Approximate values: calculated results with some random noise added.

If approximate r²SCAN is used for the Si0.5Ge0.5-on-Si(001) heterojunction (remark: the alloy is an ordered stand-in), the resulting valence band offset (Si0.5Ge0.5 less Si) is about 0.32 eV.
Density functional theory with approximate r²SCAN puts the valence band offset (GaP less Si) for the GaP-on-Si(001) heterojunction at -0.57 eV.
Property: valence band offset (Ge less Si0.25Ge0.75); system: the interface of Ge on Si0.25Ge0.75(001) (remark: the alloy is an ordered stand-in); approximate r²SCAN value: about 0.2 eV.
Based on approximate r²SCAN, the valence band offset (Al0.25Ga0.75N less GaN) for the interface of Al0.25Ga0.75N on GaN(0001) is estimated at about -0.12 eV.
Within the approximate r²SCAN approximation, the valence band offset (Si0.5Ge0.5 less Ge) for the Si0.5Ge0.5-on-Ge(001) heterojunction (remark: the alloy is an ordered stand-in) takes the value -0.1 eV.
Approximate r²SCAN predicts the valence band offset (Ge less Si) for the interface of germanium grown on (111) silicon to be 1.01 eV.
Applied to the interface of Al0.25Ga0.75N on GaN(0001), approximate HSE gives the valence band offset (Al0.25Ga0.75N less GaN) as about -0.32 eV.
Going by approximate r²SCAN, the valence band offset (InAs less GaSb) for the InAs/GaSb(001) heterojunction should be about -0.59 eV.
Approximate r²SCAN predicts the valence band offset (In0.5Ga0.5As less InP) for the interface of In0.5Ga0.5As on InP(001) to be about 0.36 eV.
Method: approximate HSE; property: valence band offset (InAs less GaSb); structure: the InAs/GaSb(001) heterojunction; value: about -0.2 eV.
In the case of the In0.5Al0.5As/In0.5Ga0.5As(001) heterojunction, the valence band offset (In0.5Al0.5As less In0.5Ga0.5As) from approximate r²SCAN is -0.22 eV.
Evaluating the valence band offset (In0.5Al0.5As less In0.5Ga0.5As) for the In0.5Al0.5As/In0.5Ga0.5As(001) heterojunction with approximate r²SCAN gives -0.08 eV.
